Estimated by a model fitted to DFT

{"formula": "cubic HoTe(100) on hexagonal Li₃P(10-10)", "xc": "estimated r2SCAN+rVV10", "remark": "this method failed a lab check: work of separation", "ideal work of separation [J m⁻²]": 0.7}
{"formula": "Pm-3m TbHg(100) on Pna21 MgSiN2(010)", "xc": "estimated r2SCAN+rVV10", "remark": "this method failed a lab check: work of separation", "ideal work of separation [J m⁻²]": 2.9}
{"formula": "R-3m SrCN2(11-20) on Cmc21 SrBi2Ta2O9(110)", "xc": "estimated r2SCAN+rVV10", "ideal work of separation [J m⁻²]": 1.1}
{"formula": "β-Mg₂Si(111) on cubic SrTiO₃(110)", "xc": "estimated r2SCAN+rVV10", "ideal work of separation [J m⁻²]": 1.1}